Approximate values: calculated results with some random noise added.

Modelling the F-Zn pair (F<sub>O</sub>–Zn<sub>Al</sub>) in alpha-Al<sub>2</sub>O<sub>3</sub> with approximate PBE0, one finds that the pair binding energy (energy released on pairing) for F<sub>O</sub><sup>•</sup> + Zn<sub>Al</sub><sup>×</sup> -> (F<sub>O</sub>-Zn<sub>Al</sub>)<sup>•</sup> is about 0.5 eV.
Modelling Al_Si at the a-Ti<sub>0.50</sub>(Si,Ge)0.50/Si<sub>0.5</sub>Ge<sub>0.5</sub> contact (sample 3, plane 2, site 2, neighbours: 2 Ge, 2 Si) with approximate r2SCAN (Ansatz, on VASP's structure), one finds that the change in n-type Schottky barrier height is about 0.31 eV.
For As substituting for Si in plane 3 (site 4, 4 Si neighbors) at the a-Ti<sub>0.50</sub>Si<sub>0.50</sub>/Si interface, sample 15, the approximate r2SCAN (Ansatz, on VASP's structure, k points: 4) segregation energy with respect to a bulk site is about -0.5 eV.
For reference, the approximate PBE0 pair binding energy (energy released on pairing) for Hf<sub>Al</sub><sup>•</sup> + Zn<sub>Al</sub><sup>×</sup> -> (Hf<sub>Al</sub>-Zn<sub>Al</sub>)<sup>•</sup> for the Hf-Zn pair (Hf<sub>Al</sub>–Zn<sub>Al</sub>) in wurtzite AlN (P6<sub>3</sub>mc, #186) is -0.05 eV.
The conduction band discontinuity ΔE<sub>c</sub> (positive if higher in NiSi<sub>3</sub>P<sub>4</sub>) for a tetragonal NiSi<sub>3</sub>P<sub>4</sub> (102)/orthorhombic Ca<sub>2</sub>Ga<sub>2</sub>O<sub>5</sub> (010) junction, according to approximate r2SCAN+rVV10 with HSE06 band edges, is 0.31 eV.
What does approximate r2SCAN (Ansatz, on VASP's structure) give for the change in n-type Schottky barrier height of P for Si in plane 4 (site 2, with 4 Si as neighbours) at a contact of amorphous Co0.50Si0.50 on Si, sample 2? -0.93 eV.
Based on approximate r²SCAN, the conduction band discontinuity ΔE<sub>c</sub> (positive if higher in In<sub>0.25</sub>Ga<sub>0.75</sub>N) for the In<sub>0.25</sub>Ga<sub>0.75</sub>N-on-GaN(0001) heterointerface is estimated at about -0.56 eV.
We consider the (110) twist grain boundary (Σ = 3) of Cu with C inserted interstitially in cavity 1, for which the approximate r2SCAN (VASP, on a learned potential's structure, coarse mesh) mean segregation energy ΔE<sub>seg</sub> per point defect is about -0.64 eV.
Note on Zn in place of Ge or Si at the interface of Si0.5Ge0.5 on Ge(001) (1.55×10¹⁴ per cm²) (remark: the alloy is an ordered stand-in): partition energy in Si<sub>0.5</sub>Ge<sub>0.5</sub> relative to Ge with approximate HSE06 is about 0.51 eV.
The predicted pair binding energy (energy released on pairing) for La<sub>Hf</sub><sup>•</sup> + Y<sub>Hf</sub><sup>×</sup> -> (La<sub>Hf</sub>-Y<sub>Hf</sub>)<sup>•</sup> for La on Hf's site next to Y on Hf's site in monoclinic HfO2 (P21/c) (remark: the host may rearrange around La_Hf–Y_Hf(+1); a lower state of La_Hf–Y_Hf(+1) may be missing; the host may rearrange around La_Hf(+1)), using approximate HSE06, is about 1.57 eV.
For rhodium in gold at 550 K, the most negative segregation energy at the approximate r²SCAN level of theory is 0.2 eV.
At the approximate HSE06 level, the metastable acceptor ionization energy (0/1-) for the vacancy-H pair (V<sub>As</sub>–H<sub>i</sub>) in zinc-blende GaAs (remark: v_As–H_i can rearrange into a lower defect) is 1.26 eV.
The table lists the approximate HSE06 partition energy in Si<sub>0.5</sub>Ge<sub>0.5</sub> relative to Si for a substitutional Tl impurity (Ge or Si site) at the Si<sub>0.5</sub>Ge<sub>0.5</sub>-on-Si(111) interface (impurity sheet density 1.95×10¹⁴ cm⁻²) (remark: the alloy is an ordered stand-in) as -0.2 eV.
For Ga migration by the vacancy mechanism in Au (Fm-3m, fcc, on Au's site, paired with a vacancy of Au), the approximate r²SCAN solute-vacancy binding energy (positive when binding is favorable) is about 0.17 eV.
The approximate HSE06 prediction for the pair binding energy (energy released on pairing) for neutral pair from neutral constituents of the Sc-Sc pair (Sc<sub>Mg</sub>–Sc<sub>Mg</sub>) in MgO (Fm-3m, #225) is about 0.85 eV.
